{"compound": "SmZrF7", "space_group": "P21, monoclinic", "method": "ML-r2SCAN meta-GGA", "remark": "without LO-TO splitting", "top zone-centre optical mode [cm⁻¹]": 640}
{"compound": "Al4FeCoO9", "space_group": "P-1, triclinic", "method": "ML-r2SCANh", "remark": "without LO-TO splitting", "top zone-centre optical mode [cm⁻¹]": 806}
{"compound": "Y6MgAu2O13", "space_group": "P4/nnc, tetragonal", "method": "ML-r2SCAN meta-GGA", "remark": "without LO-TO splitting", "top zone-centre optical mode [cm⁻¹]": 671}
{"compound": "ScSn2As6", "space_group": "R3, rhombohedral", "method": "ML-r2SCAN+rVV10", "remark": "without LO-TO splitting", "top zone-centre optical mode [cm⁻¹]": 258}
{"compound": "Mn2Fe3Ga", "space_group": "P-3m1, trigonal", "method": "ML-r2SCAN meta-GGA", "remark": "without LO-TO splitting", "top zone-centre optical mode [cm⁻¹]": 280}
{"compound": "FeVSe3", "space_group": "P1, triclinic", "method": "ML-r2SCAN+rVV10", "remark": "without LO-TO splitting", "top zone-centre optical mode [cm⁻¹]": 304}
{"compound": "Sr5Zn3Sb2H4O7", "space_group": "P21, monoclinic", "method": "ML-r2SCAN+D4", "remark": "without LO-TO splitting", "top zone-centre optical mode [cm⁻¹]": 2268}
{"compound": "NaPO3", "space_group": "R-3c, rhombohedral", "method": "ML-r2SCAN meta-GGA", "remark": "without LO-TO splitting", "top zone-centre optical mode [cm⁻¹]": 1271}